Surrogate-model predictions

Within surrogate r2SCAN, the -1 state of Mn_Zr + V_Zr complex in monoclinic ZrO2 is found to have a migration barrier of 2.79 eV.
Within ML-estimated HSE06, B_Hf bound to a nearest-neighbour Hf vacancy with charge -5 in polar orthorhombic HfO2 is found to have a migration barrier of 2.41 eV.
Fe substituting for Ga with substitutional Se on the As site as its nearest neighbour in zinc-blende GaAs was studied in surrogate HSE06 (remark: shallow levels aren't counted), where its transition level above valence band (+1/0) equals 0.06 eV.
Hf on Sc's site next to S on O's site in cubic Sc2O3 was studied in surrogate HSE06, where its binding energy for Hf_Sc(+1) + S_O(+4) → Hf_Sc–S_O(+5) equals -1.13 eV.
The Ti_In-V_In pair in zinc-blende InP [F-43m] was studied in ML-HSE06, where its binding energy of the pair in charge state -2 equals 1.06 eV.
Within surrogate HSE06, the Ca_Zr-Na_Si complex in zircon, ZrSiO4 is found to have a complex binding energy, Ca_Zr(-2) + Na_Si(-3) → Ca_Zr–Na_Si(-5) of -1.79 eV.
Within surrogate HSE06, the Pd_Si-Na_i complex in 4H-SiC [P63mc] is found to have a neutral complex dissociation energy of 2.81 eV.
Substitutional Sb on the Y site with F at an interstitial site as its nearest neighbour in bixbyite Y2O3 was studied in ML-estimated HSE06, where its pair binding energy (Sb_Y(0) + F_i(-1) → Sb_Y–F_i(-1)) equals 0.25 eV.
A nearest-neighbor pair of Ti on the Ga site and a Ca atom occupying a Ga site in wurtzite GaN [P63mc] was studied in ML-predicted HSE06, where its defect-pair binding energy for Ca_Ga(-1) + Ti_Ga(+1) → Ca_Ga–Ti_Ga(0) equals 0.73 eV.
Within ML-HSE06, O substituting for Se next to a Ta_W substitution in bulk 2H-WSe2 (remark: shallow levels aren't counted) is found to have a transition level below conduction band (0/-1) of 1.38 eV.
The Cd interstitial with charge +2 in hexagonal La2O3 was studied in ML-predicted HSE06, where its migration barrier equals 0.49 eV.
Co on the C site paired with a C vacancy carrying total charge 0 in C (diamond-cubic) was studied in ML-estimated r2SCAN, where its migration barrier equals 7.02 eV.
Within estimated HSE06, As on Al's site next to Ga on Al's site in α-Al2O3 is found to have a binding energy (positive if they attract) (As_Al(-2) + Ga_Al(0) → As_Al–Ga_Al(-2)) of 0.07 eV.
Within ML-HSE06, a nearest-neighbor pair of a potassium atom at an interstitial site and an iron atom occupying a beryllium site in wurtzite BeO is found to have a binding energy of the pair in charge state -1 of 2.24 eV.
Within ML-HSE06, a complex of substitutional lanthanum on the gallium sublattice and an extra, interstitial nickel atom in β-Ga2O3 is found to have a complex binding energy with E_F at mid-gap of 0.12 eV.
Within ML-r2SCAN, the interstitial P atom carrying total charge +5 in wurtzite AlN is found to have an energy barrier for diffusion (excluding formation) of 3.04 eV.
Within ML-HSE06, Zn on Si's site next to a vacancy of Si in beta-Si3N4 is found to have a neutral complex dissociation energy of 1.8 eV.
The Te_O-O_i complex in HfZrO4 [Pc] (an ordered alloy) was studied in estimated HSE06, where its binding energy for all-neutral constituents equals 1.61 eV.
The La_Mg-Cu_i pair in B1 MgO was studied in estimated HSE06, where its pair binding energy (La_Mg(+1) + Cu_i(-1) → La_Mg–Cu_i(0)) equals 1 eV.
The P_Si substitutional defect as a nearest neighbour of C at a site normally held by Si in silicon was studied in surrogate HSE06 (remark: shallow levels aren't counted), where its 0/-1 charge-state transition energy above the VBM equals 0.89 eV.
Within estimated HSE06, the B-on-La substitution as a nearest neighbour of the La vacancy in rhombohedral LaAlO3 [R-3c] (remark: shallow levels aren't counted) is found to have a ε(+2/+1) above the valence band maximum of 0.23 eV.
Within ML-HSE06, Co at an interstitial site next to Y substituting for Ti in anatase TiO2 (remark: shallow levels aren't counted) is found to have a (+1/0) level measured from the valence band maximum of 2.86 eV.
Within surrogate HSE06, the Ta_B-F_i pair in BN [F-43m] is found to have an energy released by the reaction Ta_B(0) + F_i(-1) → Ta_B–F_i(-1) of 1.4 eV.
Within ML-estimated HSE06, a vacancy on the Ge sublattice and substitutional Sc on the Ge site side by side in rutile GeO2 [P42/mnm] is found to have a binding energy (positive if they attract) (Sc_Ge(-1) + v_Ge(0) → Sc_Ge–v_Ge(-1)) of 0.65 eV.